These calculated values have been blurred a little, so none is exact

At the approximate HSE06 level, C on O's site in monoclinic HfO2 shows a location of ε(+3/+1) above the valence band edge of 2.82 eV.